Values estimated by a neural network:

With ML-r2SCAN+rVV10, we obtain for amorphous Hf0.38Si0.23Lu0.2Al0.19O1.81 (remark: a learned potential made the glass) a Young's modulus of elasticity of 118 GPa.

With ML-r2SCAN+rVV10 with HSE06 band edges, we obtain for the Na (110)–zircon-structured YVO4 (100) interface a ΦBn of 0.09 eV.

Calculations on CuNiMoO5 (space group P1, triclinic) with ML-PBEsol yield a predicted band gap Eg of 0.15 eV.

Calculations on amorphous Si13As18Sb4Te51S14 with ML-HSE06 (remark: a learned potential made the glass) yield a predicted band gap excluding tail states of 1.64 eV.

Calculations on Y6Bi2Sb3Se (space group C2/m, monoclinic) with ML-r2SCAN+rVV10 yield a predicted band gap Eg of 0.00 eV.

Calculations on Cr(110) on O-ended PtCoO2(0001) (delafossite structure) with ML-r2SCAN+rVV10 (remark: this method failed a lab check) yield a work of separation (WoS) of 4.38 J m⁻².

With ML-r2SCAN, we obtain for LaCeS2F2 (space group P4mm, tetragonal) a me* of 0.57 m_0.

Calculations on amorphous Si58Ga42 oxynitride with 28% N with ML-r2SCAN with HSE06's shift (remark: a learned potential made the glass; this method failed a lab check) yield a predicted Tauc optical gap of 4.33 eV.

Calculations on amorphous silicon magnesium oxynitride (Mg/(Si+Mg) = 0.1, N/(N+O) = 0.16) with an ML model of a learned potential yield a dens. of 2.43 g cm⁻³.

With ML-r2SCAN, we obtain for the (110) surface of LaSc4Al5 (space group Pnnm) a work function of 3.44 eV.

Calculations on bilayer MnTe2 with ML-r2SCAN+rVV10 (remark: this method failed a lab check) yield an interlayer separation energy of 0.384 J m⁻².

Calculations on amorphous Te0.6Sb0.22As0.18 with ML-r2SCAN+rVV10 (remark: a learned potential made the glass) yield a formation energy relative to the pure elements of 0.06 eV/atom.

With ML-r2SCAN+rVV10, we obtain for Hg7H8O2S2 (space group P21/c, monoclinic) a me* of 0.35 m_0.

Calculations on C10H8Er2N4O14S (space group C2/c) with ML-r2SCAN+rVV10 yield an E_f of -1.19 eV/atom.

Calculations on Ba3Hf2Se7 (space group I4/mmm, tetragonal) with ML-HSE06 yield a high-frequency relative permittivity of 7.40.

Calculations on an Ag (111) contact on MgAl2O4 (110) with ML-r2SCAN+rVV10 with HSE06 band edges (remark: this method failed a lab check) yield a ΦBn of 3.39 eV.